{"compound": "Ir(001) bonded to scheelite-structured BaWO4(001)", "method": "ML-r2SCAN+rVV10", "remark": "this method failed a lab check", "work of separation [J m⁻²]": 1.00}
{"compound": "LaO(O2)", "space_group": "Cmcm, no. 63", "method": "ML-r2SCAN meta-GGA", "shear modulus G [GPa]": 39.9}